Predictions of a model fitted to DFT for known or invented materials

According to ML-r2SCAN with hybrid band edges, the a-Nb2Zr2O9/GaN heterojunction (remark: a learned potential made the glass; this method failed a lab check) has an electron tunneling barrier of 0.92 eV.